# Values estimated by a neural network for possibly hypothetical materials

ML-r2SCAN+rVV10 gives Rb$_8$LaNp$_3$Sc$_8$Te$_{24}$ (space group P4/n) an estimated band gap of 0.7 eV.
ML-DFT-r2SCAN gives Cs$_2$Ta$_3$Br$_9$ (space group C2/m) an energy of formation of -1.4 eV/atom.